formula & symmetry & method & C$_{12}$ [GPa] \\
\hline
Sr3GeO & Pnma & ML-r2SCAN+rVV10 & 26 \\